Compound & Symmetry & Functional & C$_{66}$ [GPa] \\
\hline
Y$_{2}$Cu$_{8}$InSn & P$\bar{4}$m2, tetragonal & ML-r2SCAN & 40.8 \\
ZnInGaAsPd$_{10}$ & Pmm2, orthorhombic & ML-r2SCAN & 56.9 \\
Ta$_{3}$Ni$_{5}$ & Cmmm, orthorhombic & ML-r2SCAN & 107.4 \\
Sc2ZnSb & Amm2 & ML-r2SCAN & 74.8 \\
CdAl$_{2}$O$_{4}$ & I$\bar{4}$, tetragonal & ML-r2SCAN & 49.7 \\
Cd$_{2}$Ge$_{2}$AsTe$_{3}$ & C2, monoclinic & ML-r2SCAN & 15.3 \\
CoV4Li5 & P4/mmm & ML-r2SCAN & 29.6 \\
TiGeTe$_{3}$Se & Cmc2$_{1}$, orthorhombic & ML-r2SCAN+rVV10 & 18.7 \\
ScPt$_{2}$Ag & P4/mmm, tetragonal & ML-r2SCAN & 95.5 \\
ordered HgS$_{1.5}$Se$_{0.5}$ & Pm, monoclinic & ML-r2SCAN+rVV10 & 15.5 \\
Ca$_{4}$Sc$_{5}$VIr$_{2}$Ru$_{6}$ & Pm, monoclinic & ML-r2SCAN & 37.7 \\
AgIrCrO4 & Imma & ML-r2SCAN+U & 28.6 \\
C$_{6}$H$_{12}$Cl$_{6}$O$_{10}$Ba & P$\bar{1}$, triclinic & ML-r2SCAN+rVV10 & 9.0 \\
RhTe2 & C2/m & ML-r2SCAN & 40.7 \\
TlNbO$_{4}$ & I4$_{1}$/a, tetragonal & ML-r2SCAN & 45.3 \\
Pt$_{7}$In$_{3}$ & C2/m, monoclinic & ML-r2SCAN & 73.0 \\